Calculated results with some random noise added

Q: What does approximate HSE06 give for the Li_i defect and a single Al atom replacing Si on neighbouring sites in α-quartz SiO2?
A: The energy released by the reaction Al_Si(-1) + Li_i(+1) → Al_Si–Li_i(0) is 1.9 eV.

Q: What does approximate HSE06 give for the Mg_Si-Ti_Si complex in 4H-SiC?
A: The binding energy (positive if they attract) (Mg_Si(+1) + Ti_Si(0) → Mg_Si–Ti_Si(+1)) is 0.07 eV.

Task: estimate the approximate HSE06 result for a nearest-neighbor pair of F in place of one N atom and an Al atom occupying a Ga site in wurtzite GaN.
Answer: energy released by the reaction Al_Ga(0) + F_N(+2) → Al_Ga–F_N(+2) -0.06 eV

Q: What does approximate HSE06 give for a C_Al substitution next to Ca on the Al site in alpha-Al2O3 [R-3c]?
A: The binding energy of the neutral pair is 5.37 eV.

Task: estimate the approximate HSE06 result for interstitial hydrogen beside nitrogen substituting for oxygen in monoclinic ZrO2 (remark: N_O–H_i(+5) may not be converged).
Answer: complex binding energy for total charge +5 -0.51 eV

Task: estimate the approximate HSE06 result for the nearest-neighbour pair of F substituting for O and Al occupying one Hf site in Hf0.5Zr0.5O2 in hafnia's polar orthorhombic form, with Hf and Zr in alternate (001) planes.
Answer: energy gain upon Al_Hf(0) + F_O(+1) → Al_Hf–F_O(+1) 0.36 eV